Estimates for ideal, clean interfaces

* P63/mmc NiSb(10-10) on P63mc Ru7B3(10-10): surrogate r2SCAN+rVV10 work of separation 2.58 J/m²
* tetragonal MoO$_{2}$(001) with a Ti$_{6}$O(10$\bar{1}$0) overlayer: surrogate r2SCAN+rVV10 work of separation 4.73 J/m²